Estimated by a model fitted to DFT

When the nickel-tellurium pair (Niᵢ–Te_O) in rutile (titanium dioxide) is calculated with ML-predicted HSE06, the binding energy Eb for EF at midgap (energy released on pairing) is 0.28 eV.
We ran ML-predicted HSE06 on Al on Si's site next to interstitial Li in zinc-blende SiGe (F-43m) (an ordered alloy) and found that its binding energy Eb for EF at midgap (energy released on pairing) is 0.4 eV.
We ran ML-predicted HSE06 on the copper-lanthanum pair (Cuᵢ–La_Zr) in monoclinic zirconium dioxide (#14) and found that its binding energy Eb for neutral defects (energy released on pairing) is 4.4 eV.
We ran ML-HSE06 on the germanium-aluminum pair (Ge_Al–Al_N) in wurtzite aluminum nitride (#186) and found that its binding energy Eb for Al_N′′ + Ge_Al′ ⇌ (Al_N–Ge_Al)′′′ (energy released on pairing) is 1.9 eV.
When the strontium-magnesium pair (Sr_In–Mg_In) in IGZO (#10) (alloy in an ordered configuration) is calculated with ML-HSE06, the binding energy Eb for Mg_In× + Sr_In× ⇌ (Mg_In–Sr_In)× (energy released on pairing) is 0.55 eV.
We ran ML-HSE06 on the hafnium-iron pair (Hf_Ga–Fe_Ga) in wurtzite gallium nitride (#186) and found that its binding energy Eb for Fe_Ga′ + Hf_Ga• ⇌ (Fe_Ga–Hf_Ga)× (energy released on pairing) is 0.7 eV.
When S on Si's site next to Sc on Si's site in 4H-SiC (P63mc) is calculated with surrogate HSE06, the binding energy Eb for S_Si• + Sc_Si′ ⇌ (S_Si–Sc_Si)× (energy released on pairing) is 0.81 eV.
We ran estimated HSE06 on Ag on Hf's site next to Al on Hf's site in monoclinic HfO2 (P21/c) and found that its binding energy Eb for neutral defects (energy released on pairing) is 1.35 eV.
When the carbon-magnesium pair (Cᵢ–Mg_Ga) in monoclinic gallium(III) oxide is calculated with ML-estimated HSE06, the binding energy Eb for Mg_Ga× + Cᵢ•• ⇌ (Mg_Ga–Cᵢ)•• (energy released on pairing) is 0.75 eV.
When In on Ga's site next to Si on Ga's site in zinc-blende GaAs (F-43m) is calculated with ML-predicted HSE06, the binding energy Eb for In_Ga× + Si_Ga• ⇌ (In_Ga–Si_Ga)• (energy released on pairing) is 0.02 eV.
We ran ML-predicted HSE06 on the nickel-germanium pair (Niᵢ–Ge_B) in boron nitride (#216) and found that its binding energy Eb for Ge_B• + Niᵢ• ⇌ (Ge_B–Niᵢ)•• (energy released on pairing) is -0.85 eV.
When Ga on P's site next to S on P's site in zinc-blende InP (F-43m) is calculated with ML-predicted HSE06, the binding energy Eb for Ga_P′ + S_P• ⇌ (Ga_P–S_P)× (energy released on pairing) is 0.36 eV.
We ran surrogate HSE06 on the carbon-zinc pair (Cᵢ–Zn_Al) in θ-aluminum oxide and found that its binding energy Eb for Zn_Al′ + Cᵢ′ ⇌ (Zn_Al–Cᵢ)′′ (energy released on pairing) is -0.26 eV.
When the beryllium-manganese pair (Beᵢ–Mn_Zn) in zincite (zinc oxide) is calculated with estimated HSE06, the binding energy Eb for EF at midgap (energy released on pairing) is 0.23 eV.
We ran ML-estimated HSE06 on the vacancy-calcium pair (v_N–Ca_Si) in sinoite (disilicon dinitride oxide) and found that its binding energy Eb for Ca_Si′′ + v_N× ⇌ (Ca_Si–v_N)′′ (energy released on pairing) is 1.84 eV.
When Nb on La's site next to interstitial N in hexagonal La2O3 (P-3m1) is calculated with ML-HSE06, the binding energy Eb for neutral defects (energy released on pairing) is 2.24 eV.